Estimates, from a fitted model

For each compound: ML-estimated bandgap [eV]; ML-estimated enthalpy of formation from the elements [eV per atom]; ML-estimated highest optical phonon frequency [cm-1]; ML-estimated total thermal conductivity [W/(cm K)]; ML-estimated melting point T_m [K]
NaLa3GeO7 is 4.99 -3.16 763 0.0168 1973
NaCrS2O6 is 2.86 -1.77 1117 0.0270 1031
Zn0.2Mn0.8Ga2Se4 is 2.51 -0.79 267 0.0241 1265
GeO0.6Se0.4 is 1.69 -0.86 554 0.0186 856
Cs4BiSb3Se7 is 1.01 -0.77 221 0.00367 923
Ba2Hg0.3Cd0.7Te3 is 1.76 -1.46 156 0.0057 1370
Cl6KNaPt is 1.95 -1.33 347 0.0098 676
Ce1.51Bi0.49O3 is 2.27 -3.25 541 0.0211 2208